Estimated by a model fitted to DFT

{"compound": "wurtzite BeO", "space_group": "P63mc", "system": "Mg on Be's site next to P on Be's site", "method": "ML-estimated hybrid DFT (HSE06)", "remark": "shallow levels aren't counted", "ε(+3/+1) − E_v [eV]": 3.15}
{"compound": "wurtzite zinc oxide", "space_group": "P63mc", "system": "interstitial C atom paired with Al at the Zn position", "method": "surrogate hybrid DFT (HSE06)", "remark": "shallow levels aren't counted", "ε(+2/+1) − E_v [eV]": 1.13}
{"compound": "Y2O3", "space_group": "Ia-3", "system": "B migration by the interstitial mechanism, bixbyite, charge +3", "method": "estimated hybrid DFT (HSE06)", "migration barrier [eV]": 2.07}
{"compound": "α-aluminum oxide", "space_group": "R-3c", "system": "interstitial Cu atom paired with Ti at the Al position", "method": "ML-estimated hybrid DFT (HSE06)", "complex binding energy (positive means attraction) for neutral pair from neutral constituents [eV]": 2.78}
{"compound": "4H-SiC", "space_group": "P63mc", "system": "Cl on C's site next to Cl on C's site", "method": "estimated hybrid DFT (HSE06)", "remark": "shallow levels aren't counted", "ε(+4/+3) − E_v [eV]": 1.36}
{"compound": "zirconium silicate", "space_group": "I41/amd", "system": "Zr vacancy paired with S at the O position", "method": "ML-estimated hybrid DFT (HSE06)", "complex binding energy (positive means attraction) for E_F at the VBM [eV]": 4.15}
{"compound": "monoclinic hafnia", "system": "interstitial vanadium atom paired with an interstitial Ni atom", "method": "estimated hybrid DFT (HSE06)", "complex binding energy (positive means attraction) for (Ni_{i}–vanadium_{i})⁰ from Ni_{i}⁰ + vanadium_{i}⁰ [eV]": 0.53}
{"compound": "wurtzite GaN", "space_group": "P63mc", "system": "In on Ga's site next to Re on Ga's site", "method": "ML-hybrid DFT (HSE06)", "complex binding energy (positive means attraction) for (In_{Ga}–Re_{Ga})⁺² from In_{Ga}⁰ + Re_{Ga}⁺² [eV]": 0.07}
{"compound": "α-tin monoxide", "space_group": "P4/nmm", "system": "interstitial Li atom paired with S at the O position", "method": "ML-estimated hybrid DFT (HSE06)", "complex binding energy (positive means attraction) for E_F at the CBM [eV]": 0.12}
{"compound": "SiGe", "space_group": "F-43m", "system": "C_{i} migration, ordered zinc-blende, -2 charge state", "method": "estimated hybrid DFT (HSE06)", "migration barrier [eV]": 0.89}
{"compound": "zirconium dioxide", "space_group": "P42/nmc", "system": "vacancy-mediated Mn diffusion on the Zr sublattice, tetragonal, -1 charge state", "method": "estimated DFT (r2SCAN)", "migration barrier [eV]": 3.09}
{"compound": "HZO", "space_group": "Pc", "system": "F at the O position paired with Be at the Hf position, an ordered alloy", "method": "ML-predicted hybrid DFT (HSE06)", "complex binding energy (positive means attraction) for neutral pair from neutral constituents [eV]": 4.79}
{"compound": "carbon", "space_group": "Fd-3m", "system": "Nb_{i} migration, diamond-cubic, +1 charge state", "method": "ML-predicted DFT (r2SCAN)", "migration barrier [eV]": 3.18}
{"compound": "alpha-quartz silica", "space_group": "P3221", "system": "Cd at the Si position paired with C at the Si position", "method": "surrogate hybrid DFT (HSE06)", "remark": "shallow levels aren't counted", "ε(+1/0) − E_v [eV]": 0.84}
{"compound": "SnO2", "space_group": "P42/mnm", "system": "K migration by the interstitial mechanism, rutile, charge +1", "method": "surrogate DFT (r2SCAN)", "migration barrier [eV]": 0.31}
{"compound": "c-silicon", "system": "substitutional W atom paired with a substitutional Sb atom", "method": "ML-estimated hybrid DFT (HSE06)", "complex binding energy (positive means attraction) for neutral pair from neutral constituents [eV]": 0.5}